Predictions of a model fitted to DFT for possibly hypothetical materials (not calculations):

Task: estimate the ML-HSE06 + spin-orbit coupling result for the Al0.3125Ga0.6875As0.75Sb0.25/MgSTe (Te fraction 0.375) heterojunction, (110) orientation, at the in-plane lattice constant of InP (remark: this method failed a lab check).
Answer: electron barrier from the first layer into the second 0.58 eV

Q: What does ML-HSE06 + spin-orbit coupling give for In0.5Al0.5As0.875P0.125/AlP0.625Sb0.375 on InAs(001) (remark: this method failed a lab check)?
A: The electron barrier from the first layer into the second is 0.03 eV.

Q: What does ML-HSE06 + spin-orbit coupling give for the SiGe (Ge fraction 0.59375)/SiGe (Ge fraction 0.71875) heterojunction, (110) orientation, at the in-plane lattice constant of Si (remark: this method failed a lab check)?
A: The electron barrier from the first layer into the second is 0.00 eV.

Q: What does ML-HSE06 + spin-orbit coupling give for the In0.1875Al0.125Ga0.6875As/Al0.25Ga0.75As0.1875P0.5625Sb0.25 heterojunction, (001) orientation, at the in-plane lattice constant of GaAs (remark: this method failed a lab check)?
A: The electron barrier from the first layer into the second is 0.36 eV.

Task: estimate the ML-HSE06 + spin-orbit coupling result for Cd0.5Mg0.5Se/In0.25Al0.75As0.875Sb0.125 on In0.125Ga0.875As(001) (remark: this method failed a lab check).
Answer: electron barrier from the first layer into the second 0.54 eV

Task: estimate the ML-HSE06 + spin-orbit coupling result for the ZnTe/Al0.625Ga0.375P0.5As0.5 heterojunction, (110) orientation, at the in-plane lattice constant of InP (remark: this method failed a lab check).
Answer: electron barrier from the first layer into the second -0.77 eV

Task: estimate the ML-HSE06 + spin-orbit coupling result for the GaAsP (P fraction 0.0625)/InAlAs (In fraction 0.5625) heterojunction, (110) orientation, at the in-plane lattice constant of In0.277Al0.723As (remark: this method failed a lab check).
Answer: electron barrier from the first layer into the second 0.29 eV

Task: estimate the ML-HSE06 + spin-orbit coupling result for the InGaP (In fraction 0.875)/In0.375Al0.25Ga0.375As heterojunction, (001) orientation, at the in-plane lattice constant of In0.75Al0.25As (remark: this method failed a lab check).
Answer: electron barrier from the first layer into the second -0.07 eV

Task: estimate the ML-HSE06 + spin-orbit coupling result for the InGaAs (In fraction 0.5)/InAlP (In fraction 0.6875) heterojunction, (001) orientation, at the in-plane lattice constant of InP (remark: this method failed a lab check).
Answer: electron barrier from the first layer into the second 0.71 eV

Task: estimate the ML-HSE06 + spin-orbit coupling result for Ge/Si0.03125Ge0.96875 on Si(110) (remark: this method failed a lab check).
Answer: electron barrier from the first layer into the second 0.00 eV

Task: estimate the ML-HSE06 + spin-orbit coupling result for the GaAsSb (Sb fraction 0.8125)/InP heterojunction, (110) orientation, at the in-plane lattice constant of InAs (remark: this method failed a lab check).
Answer: electron barrier from the first layer into the second -0.36 eV

Q: What does ML-HSE06 + spin-orbit coupling give for the Ge/SiGe (Ge fraction 0.125) heterojunction, (001) orientation, at the in-plane lattice constant of Si0.6875Ge0.3125 (remark: this method failed a lab check)?
A: The electron barrier from the first layer into the second is -0.49 eV.

Task: estimate the ML-HSE06 + spin-orbit coupling result for the Zn0.75Cd0.1875Mg0.0625S0.125Se0.875/AlAs heterojunction, (001) orientation, at the in-plane lattice constant of InP (remark: this method failed a lab check).
Answer: electron barrier from the first layer into the second 0.29 eV

Q: What does ML-HSE06 + spin-orbit coupling give for the InAlAs (In fraction 0.4375)/InAsP (P fraction 0.875) heterojunction, (001) orientation, at the in-plane lattice constant of InAs0.25P0.75 (remark: this method failed a lab check)?
A: The electron barrier from the first layer into the second is -0.35 eV.

Q: What does ML-HSE06 + spin-orbit coupling give for In0.0625Al0.9375N/ZnO on AlN(10−10) (remark: this method failed a lab check)?
A: The electron barrier from the first layer into the second is -1.27 eV.

Q: What does ML-HSE06 + spin-orbit coupling give for the GaAsP (P fraction 0.5625)/GaAsP (P fraction 0.75) heterojunction, (001) orientation, at the in-plane lattice constant of GaAs (remark: this method failed a lab check)?
A: The electron barrier from the first layer into the second is -0.11 eV.